Estimates, from a fitted model

For each compound: ML-estimated highest phonon frequency [cm⁻¹]; ML-estimated Debye temperature [K]; ML-estimated bulk modulus K [gigapascals]; ML-estimated formation enthalpy [eV/atom]; ML-estimated mean atomic volume [Å³ per atom]
NaCoC₂ 1541 428 68 0.13 13.4
Sr₂MnC₂O₇ 1494 409 79 -2.44 12.7
Ag₃ClCo₃O₇Sc 689 298 110 -1.33 12.7
CaTeSiO₆ 789 546 120 -2.44 11.9
BrCIn 1370 161 20 -0.04 24
AgNi₀.₁Co₀.₉O₂.₀₆ 639 345 160 -0.93 11.1
SbNbS4 436 243 37 -0.68 22
MgCu₁.₆Zn₀.₄O₃ 647 483 120 -1.68 10.2
RbSi₂Ag 616 188 21 0.10 32
GdLiMoSe₄ 354 221 48 -1.25 23
Ca1.6Fe0.4SiO4 997 522 110 -3.17 12.8
AlCoO₃ 743 740 240 -2.36 8.6
CoP₁.₇₉As₁.₂₁ 452 523 150 -0.36 15.4
LiSn2As2 286 230 46 -0.30 23
La₆Sn₆P₄S₄O₂₇ 994 360 90 -2.66 15.2
P2₁/c FeGe₂F₇ 621 270 30 -2.36 14.7